# Predictions of a model fitted to DFT for real and hypothetical materials (not simulated directly)

With an ML model of a dielectric-dependent hybrid+SOC, we obtain for NaNbO3/K0.5Na0.5Ta0.75Nb0.25O3 on K0.5Na0.5Ta0.75Nb0.25O3(001) (remark: this method failed a lab check) an Ec(K0.5Na0.5Ta0.75Nb0.25O3) - Ec(NaNbO3) of 0.25 eV.